{"compound": "CsY2AsTe2", "space_group": "No. 164", "system": "(01-13) surface", "method": "ML-r2SCAN+rVV10", "surface energy [J/m²]": 0.55}
{"compound": "Be2VN3", "space_group": "No. 9", "system": "(221) surface", "method": "ML-DFT-r2SCAN", "surface energy [J/m²]": 1.91}
{"compound": "CoPt6Al", "space_group": "No. 123", "system": "(113) surface", "method": "ML-DFT-r2SCAN", "surface energy [J/m²]": 1.91}
{"compound": "RuVO4", "space_group": "No. 65", "system": "(110) surface", "method": "ML-r2SCAN+rVV10", "surface energy [J/m²]": 1.43}
{"compound": "Cs2TiW2TeO12", "space_group": "No. 12", "system": "(11-2) surface", "method": "ML-DFT-r2SCAN", "surface energy [J/m²]": 0.85}
{"compound": "CrTi2AsTe2", "space_group": "No. 166", "system": "(01-15) surface", "method": "ML-DFT-r2SCAN", "surface energy [J/m²]": 0.58}
{"compound": "Fe2BiSe", "space_group": "No. 187", "system": "(0001) surface", "method": "ML-r2SCAN+rVV10", "surface energy [J/m²]": 0.62}
{"compound": "Au4Zr3Te6", "space_group": "C2/m", "system": "(001) surface", "method": "ML-r2SCAN+rVV10", "surface energy [J/m²]": 0.37}